Properties predicted by machine learning for possibly hypothetical materials:

barium tin fluoride Ba₃SnF₁₀ (Cmcm) | ML-r2SCAN meta-GGA (remark: without LO-TO splitting) | top zone-centre optical mode: 567 cm^-1
barium sodium sulfide BaNaS₂ (P4/nmm) | ML-r2SCAN meta-GGA (remark: without LO-TO splitting) | top zone-centre optical mode: 361 cm^-1
cesium barium chromium hydride CsBaCrH₆ (P3m1) | ML-r2SCAN meta-GGA (remark: without LO-TO splitting) | top zone-centre optical mode: 1661 cm^-1
calcium indium selenide CaIn₂Se₄ (I4̄) | ML-r²SCAN+rVV10 (remark: without LO-TO splitting) | top zone-centre optical mode: 240 cm^-1
Sm6UO12 (P63/m) | ML-r2SCAN meta-GGA (remark: without LO-TO splitting) | top zone-centre optical mode: 706 cm^-1
Y₉Ga₇B₁₄C (Cm) | ML-r2SCAN meta-GGA (remark: without LO-TO splitting) | top zone-centre optical mode: 1154 cm^-1
Sr₂₁SiSn₁₀Se₂₅S₇ (R3m) | ML-r²SCAN+rVV10 (remark: without LO-TO splitting) | top zone-centre optical mode: 299 cm^-1
zinc manganese gallium sulfide ZnMnGa₄S₈ (P4̄) | ML-r²SCAN+rVV10 (remark: without LO-TO splitting) | top zone-centre optical mode: 380 cm^-1
NaEuSc₂CuSe₆ (P1) | ML-r²SCAN+rVV10 (remark: without LO-TO splitting) | top zone-centre optical mode: 265 cm^-1
potassium vanadium nickel fluoride KV₂NiF₇ (P6₃/mmc) | ML-r²SCAN+U (remark: without LO-TO splitting) | top zone-centre optical mode: 545 cm^-1
W₇Se₆S₈ (P6̄2c) | ML-r²SCAN+rVV10 (remark: without LO-TO splitting) | top zone-centre optical mode: 440 cm^-1
Ba₄Sr₂Lu₃Bi₃O₁₈ (Cm) | ML-r2SCAN meta-GGA (remark: without LO-TO splitting) | top zone-centre optical mode: 698 cm^-1
MnTe2O5 (P42/nbc) | ML-r²SCAN+U (remark: without LO-TO splitting) | top zone-centre optical mode: 780 cm^-1
Ca2CoSi (Fmm2) | ML-r2SCAN meta-GGA (remark: without LO-TO splitting) | top zone-centre optical mode: 355 cm^-1
Cu₂HgGeS₄ (Pmn2₁) | ML-r²SCAN+rVV10 (remark: without LO-TO splitting) | top zone-centre optical mode: 391 cm^-1
SrSc4Ti4O15 (P21/m) | ML-DFT (PBEsol) (remark: without LO-TO splitting) | top zone-centre optical mode: 830 cm^-1